Values estimated by a neural network for known or invented materials.

When Bi$_6$WO$_{12}$ in R$\bar{3}$, #148 is calculated with an ML model of an optimally tuned hybrid with spin-orbit coupling, the estimated E$_g$ is 3.31 eV.

We ran ML-r2SCAN meta-GGA on Rh$_2$BiSb in P2$_1$/c, #14 and found that its estimated E$_g$ is 0.00 eV.